Within ML-r²SCAN+U, Fe₂OBi₃ [Amm2] (remark: without LO-TO splitting) is found to have a top optical phonon of 421 cm⁻¹.